Estimates for ideal, clean interfaces

Re(0001) on Zr-terminated ZrB2(0001); surrogate r²SCAN+rVV10 (remark: this method has passed no lab check, and failed one on pairs that react); interfacial cleavage energy 4.93 J m-2